All results below come from a machine-learned surrogate that estimates what the named method would give; none is a calculation or measurement. Some random noise has been added.

For an extra Ta atom between lattice sites next to Ge on the La sublattice in rhombohedral LaAlO3, the ML-predicted HSE06 neutral binding energy (referenced to the two isolated neutral defects, positive if pairing is favoured) is 5.20 eV.
ML-predicted HSE06 | CaF2 (Fm-3m) containing a single Ti interstitial and the La-on-Ca substitution as nearest neighbours | binding energy (separated minus paired, all defects neutral) | -0.5 eV
The short answer is that the ML-predicted HSE06 neutral-state binding energy for one Ba atom in place of a host Si atom adjacent to an interstitial Li atom in Si (Fd-3m) is 2.04 eV.
For a system consisting of a single S atom replacing O immediately neighbouring a single Co atom replacing Sn in SnO (P4/nmm), the ML-predicted HSE06 pair binding strength (energy by which the neutral pair lies below its separate neutral constituents) is 0.7 eV.
With ML-predicted r2SCAN+rVV10, the relaxed work of separation (impurity left on the energetically preferred surface) for rhombohedral perovskite-type LaAlO3(10-14) coated with Ag(111), with H at 3/4 monolayer coverage at the boundary (remark: this method failed a lab check: a work of adhesion's change between two substrates) is about 0.53 J/m2.
In this work, the binding energy (separated minus paired, all defects neutral) for the 1NN complex of substitutional P on the Si site with vanadium on the Si sublattice in silicon at the ML-predicted HSE06 level is 1.2 eV.
For the Ag(111)-on-rutile-type SnO2(100) interface carrying B at 11.9 atoms per nm² (remark: this method failed a lab check: a work of adhesion's change between two substrates), the separation energy per unit area (after relaxation, impurity kept on the side that minimizes the energy) at the ML-predicted r2SCAN+rVV10 level of theory is 1.33 J/m2.
[ML-predicted r2SCAN+rVV10] The relaxed work of adhesion for CuPd(110) on bixbyite-type In2O3(110) with Mn at 2/3 monolayer coverage between them (remark: this method failed a lab check: a work of adhesion's change between two substrates) is about 3.2 J/m2.
[ML-predicted r2SCAN+rVV10] The film-substrate work of separation (including relaxation, with the impurity remaining on the surface where it is more stable) for the Li(110)-on-TaN-ended ε-Fe2N-type Ta2N(-12-11) interface carrying F at 1/3 monolayer coverage (remark: this method has passed no lab check, and failed one on pairs that react) is 1.6 J/m².
ML-predicted r2SCAN relaxed separation work for Y2SiO5(-111) (X2 oxyorthosilicate structure) coated with Ni(001), with 13.2 atoms/nm² of O at the boundary (remark: not checked against measurements): about 0.6 J/m2.
For an interstitial H atom at the interface that Si(001) forms with Ni3Ge (Cu3Au type) (remark: an idealized interface), the dopant segregation energy (positive if the dopant prefers the semiconductor interior to every interface site) at the ML-predicted r2SCAN level of theory is -0.98 eV.
Turning to C substituting for Hf and substitutional Ru on the Hf site side by side in polar orthorhombic HfO2, the ML-predicted HSE06 binding energy (separated minus paired, all defects neutral) amounts to 0.67 eV.
